Surrogate-model predictions

{"compound": "ZnAl2Se4(001)/SrTiO3(100) stack", "method": "ML-estimated r2SCAN+rVV10", "work of separation per unit area [J/m^2]": 1.48}
{"compound": "AlTaO4(010)/MgSe2(100) stack", "method": "ML-estimated r2SCAN+rVV10", "work of separation per unit area [J/m^2]": 0.98}
{"compound": "P42/mnm MnO2(101) on Fm-3m BaF2(111)", "method": "ML-estimated r2SCAN+rVV10", "work of separation per unit area [J/m^2]": 0.96}
{"compound": "LaRh(010)/KO(010) stack", "method": "ML-estimated r2SCAN+rVV10", "remark": "this method failed a lab check: work of separation", "work of separation per unit area [J/m^2]": 0.82}
{"compound": "Fm-3m Xe(100) on I4/mmm KrF2(101)", "method": "ML-estimated r2SCAN+rVV10", "work of separation per unit area [J/m^2]": 0.15}
{"compound": "monoclinic MoO2(010)/Pd(111) stack", "method": "ML-estimated r2SCAN+rVV10", "work of separation per unit area [J/m^2]": 1.72}
{"compound": "Hf2Si(101)/Ta(110) stack", "method": "ML-estimated r2SCAN+rVV10", "work of separation per unit area [J/m^2]": 3.93}
{"compound": "Pd3Te2(110)/Ti2O(0001) stack", "method": "ML-estimated r2SCAN+rVV10", "work of separation per unit area [J/m^2]": 4.13}
{"compound": "Ir(001) on TaN(001) (rock salt structure)", "method": "ML-estimated r2SCAN+rVV10", "remark": "this method has passed no lab check, and failed one on pairs that react", "interface separation energy [J/m^2]": 4.94}
{"compound": "ZrAl3(101)/Pb(110) stack", "method": "ML-estimated r2SCAN+rVV10", "work of separation per unit area [J/m^2]": 1.59}
{"compound": "ZrGe2(010)/CuS2(100) stack", "method": "ML-estimated r2SCAN+rVV10", "work of separation per unit area [J/m^2]": 2.55}
{"compound": "VRh3(110)/MgSc2S4(110) stack", "method": "ML-estimated r2SCAN+rVV10", "remark": "this method failed a lab check: work of separation", "work of separation per unit area [J/m^2]": 2.31}